Properties predicted by machine learning for real and hypothetical materials

[ML-r2SCAN+rVV10] CsGdTeSe (R3m): hole mass (in the ab plane) = 0.48 m_e
[ML-r2SCAN+rVV10] Nd3GdPo2O4 (#164): hole mass (in the ab plane) = 0.304 m_e
[ML-r2SCAN] ordered NaIn0.75Ga0.25O2 (#166): hole mass (in the ab plane) = 2.20 m_e
[ML-r2SCAN] K6ZnO4 (#186): hole mass (in the ab plane) = 13.7 m_e
[ML-r2SCAN+rVV10] Cs4SeS (P4/mmm): hole mass (in the ab plane) = 2.71 m_e
[ML-r2SCAN] Ba3PtPbO6 (#146): hole mass (in the ab plane) = 4.9 m_e
[ML-r2SCAN+U] Mn2HfSnO6 (#146): hole mass (in the ab plane) = 4.7 m_e
[ML-r2SCAN+U] Ag6ZnF8 (#148): hole mass (in the ab plane) = 10.9 m_e
[ML-r2SCAN] KBiW2O8 (#164): hole mass (in the ab plane) = 2.37 m_e
[ML-r2SCAN+rVV10] ordered Ba0.25Sr0.75S (#194): hole mass (in the ab plane) = 1.16 m_e
[ML-r2SCAN] CaLu7Ga7Ag6F54 (#148): hole mass (in the ab plane) = 27.6 m_e
[ML-r2SCAN] RaTeO4 (#88): hole mass (in the ab plane) = 8.8 m_e
[ML-r2SCAN] YBeGeBr (#156): hole mass (in the ab plane) = 0.40 m_e
[ML-r2SCAN] Be3WO6 (#148): hole mass (in the ab plane) = 3.4 m_e
[ML-r2SCAN] ScAgO2 (#166): hole mass (in the ab plane) = 0.96 m_e
[ML-r2SCAN+U] Mn3PtO8 (#186): hole mass (in the ab plane) = 6.2 m_e
[ML-r2SCAN+rVV10] Bi2Te2Cl7 (#85): hole mass (in the ab plane) = 8.0 m_e
[ML-r2SCAN] Ba2Cd(BO3)2 (#166): hole mass (in the ab plane) = 1.01 m_e
[ML-r2SCAN] CdMgO2 (I-42d): hole mass (in the ab plane) = 3.13 m_e
[ML-r2SCAN+U] Mn3SnO8 (#166): hole mass (in the ab plane) = 4.7 m_e
[ML-r2SCAN] RbLaMo2O8 (#164): hole mass (in the ab plane) = 5.4 m_e
[ML-r2SCAN+rVV10] Al2BiP (#122): hole mass (in the ab plane) = 0.44 m_e
[ML-r2SCAN] SrSiF6 (#132): hole mass (in the ab plane) = 4.6 m_e
[ML-r2SCAN+U] Cu3Pa7O19 (P63/m): hole mass (in the ab plane) = 5.7 m_e
[ML-r2SCAN] CaGaSnH (#156): hole mass (in the ab plane) = 0.181 m_e
[ML-r2SCAN+rVV10] H18C13N4O5 (#191): hole mass (in the ab plane) = 4.7 m_e
[ML-r2SCAN] CaMg8Cd4Zn3S16 (#119): hole mass (in the ab plane) = 1.62 m_e
[ML-r2SCAN] CaBe2Al2N4 (#83): hole mass (in the ab plane) = 1.48 m_e
[ML-r2SCAN+rVV10] SrTl2Te4 (#125): hole mass (in the ab plane) = 0.50 m_e
[ML-r2SCAN+rVV10] ordered AlS0.5Se0.5 (#187): hole mass (in the ab plane) = 2.53 m_e
[ML-r2SCAN+rVV10] Sr5Bi3F (I4/mcm): hole mass (in the ab plane) = 0.288 m_e
[ML-r2SCAN] SrNiF4 (I41/a): hole mass (in the ab plane) = 20.8 m_e